{"compound": "Pd(111) bonded to Hf-terminated orthorhombic perovskite-structured SrHfO3(010)", "method": "ML-r2SCAN+rVV10 with HSE06 band edges", "φBn [eV]": 3.21}
{"compound": "CuZn(110) bonded to C(110) (diamond type)", "method": "ML-r2SCAN+rVV10 with HSE06 band edges", "φBn [eV]": 4.18}
{"compound": "Au(111) bonded to K2NiF4-structured Sr2TiO4(001)", "method": "ML-r2SCAN+rVV10 with HSE06 band edges", "φBn [eV]": 2.09}
{"compound": "Ni(111) on Ta2O5(100) (B-type pentoxide structure)", "method": "ML-r2SCAN+rVV10 with HSE06 band edges", "φBn [eV]": 0.95}
{"compound": "Cu(111) bonded to orthorhombic perovskite-structured CaTiO3(001)", "method": "ML-r2SCAN+rVV10 with HSE06 band edges", "φBn [eV]": 0.26}
{"compound": "Ag(001) bonded to B-type pentoxide-structured Nb2O5(110)", "method": "ML-r2SCAN+rVV10 with HSE06 band edges", "φBn [eV]": 1.12}
{"compound": "Rh(111) bonded to orthorhombic perovskite-structured NaTaO3(010)", "method": "ML-r2SCAN+rVV10 with HSE06 band edges", "φBn [eV]": 0.70}
{"compound": "Cu3Au(111) bonded to monoclinic tungsten trioxide-structured WO3(−101)", "method": "ML-r2SCAN+rVV10 with HSE06 band edges", "φBn [eV]": 0.03}